Learned estimates of DFT results for possibly hypothetical materials (not first-principles results):

ML-r2SCAN predicts that TiNbAuAl (Pmmm) has an interband ε2 (2 eV) of 17.9.
ML-r²SCAN+rVV10 predicts that Sr₂MgSnN (P2₁/m) has an interband ε2 (2 eV) of 6.40.
ML-r2SCAN predicts that MnIn6Ge2 (P-62m) has an interband ε2 (2 eV) of 30.6.
ML-r2SCAN gives Mg2NiAl (Pmmn) an interband ε2 (2 eV) of 23.1.